Surrogate-model predictions

[estimated HSE06] monoclinic HfO2, Nb_Hf-Nb_Hf complex (remark: shallow levels aren't counted): E_C − ε(+1/0) = 1.96 eV
[estimated HSE06] diamond cubic Si, nearest-neighbour configuration of one Pt atom in place of a host Si atom and an interstitial Cr atom (remark: shallow levels aren't counted): distance of the +1/0 level below the conduction band = 0.78 eV